Compound & Symmetry & System & Method & Remark & Result \\
\hline
CaSrIr$_2$SeS$_5$ & P222 & - & ML-r2SCANh & - & static dielectric constant 17.1 \\
Cu(Rh) alloy at 650 K & - & - & ML-r2SCAN & - & Gibbs free energy of grain boundary segregation -0.13 eV \\
amorphous Ti79Nb18Si3 oxide & - & - & ML-r2SCAN & a learned potential made the glass & static dielectric constant 29.2 \\
amorphous Ta$_{0.5}$Si$_{0.27}$Al$_{0.23}$O$_x$N$_y$ (N/(N+O) = 0.5) & - & - & ML-r2SCAN+rVV10 & a learned potential made the glass & density ρ 6.59 g/cm^3 \\
Zr$_5$Al$_4$FeIrPd$_5$ & R3m & - & ML-r2SCAN & - & B$_0$ 152 GPa \\
crystalline WYC$_2$/a-HfSiO$_4$ interface & - & - & ML-r2SCAN & a learned potential made the glass; this method failed a lab check & effective work function 4.07 eV \\
aluminum arsenide (AlAs) & P-42$_1$m & (102) face & ML-r2SCAN+rVV10 & - & ionization potential 5.62 eV \\
MgCdNiF$_6$ (magnesium cadmium nickel fluoride) & P4$_2$nm & - & ML-r2SCAN+U & - & hole mass 10.8 mₑ \\
orthorhombic ZnSb(010)/hexagonal BaAgSb(10-12) junction & - & - & ML-r2SCAN+rVV10 & this method failed a lab check & W$_{sep}$ 0.88 J/m² \\
Zn$_4$Si$_2$GeS$_9$ & C2/m & - & ML-r2SCAN & - & r2SCAN electronic dielectric constant 5.94 \\
amorphous SnO$_2$-Al$_2$O$_3$-ZnO (22.9 mol% ZnO and 20.5 mol% Al$_2$O$_3$, balance SnO$_2$) & - & - & ML-r2SCAN & a learned potential made the glass & static dielectric constant 12.7 \\
amorphous Se$_{29}$Sn$_{22}$Sr$_{13}$Te$_{36}$ & - & - & ML-r2SCAN+rVV10 & a learned potential made the glass & ΔE$_f$ -0.41 eV per atom \\
Pb$_2$CrTaO$_6$ (lead chromium tantalum oxide) & P-43m & - & ML-r2SCAN+rVV10 & - & modulus of rigidity (G) 81 GPa \\
YSc$_2$S$_3$ (yttrium scandium sulfide) & P-3m1 & (01-16) face & ML-r2SCAN & - & work function 2.63 eV \\
monolayer WSSe (S side down) on Sb(01-12) & - & - & ML-r2SCAN+rVV10 with HSE06 band edges & this method failed a lab check & n-type barrier height 0.38 eV \\
largely disordered HfIr on amorphous Al2O3 with 2 O/nm² between them & - & - & ML-r2SCAN & a learned potential made the glass & unrelaxed W$_{ad}$ 3.81 J/m² \\